ML-r2SCAN+U predicts that MnFeF6 (Amm2) has a conduction-band effective mass of 2.27 m₀.
ML-DFT (r2SCAN) gives the a-SiO2/a-HfO2 interface with Hg–Te oxide interlayer (cation ratio 50:50) (remark: a learned potential made the glass; this method failed a lab check; the HfO2 is largely crystalline) a threshold voltage shift ΔV_th of -0.792 V.
ML-r2SCAN+rVV10 gives Im-3m Li(110) on I-42d CuGaSe2(110), fit 2 (remark: this method failed a lab check) a W_sep of 1.61 J/m2.
ML-RPBE predicts that the (100) surface of AuPd4P3 (Pnma) has a RPBE ΔE_ads(*H) of -0.14 eV.